Calculated results with some random noise added

{"compound": "baddeleyite-type HfO2", "system": "N-H pair (N_i–H_i)", "method": "approximate HSE06", "remark": "H_i–N_i(-2) can rearrange into a lower defect; the host may rearrange around H_i–N_i(-2); H_i–N_i can rearrange into a lower defect", "(0/2−) transition level above the valence band [eV]": 3.28}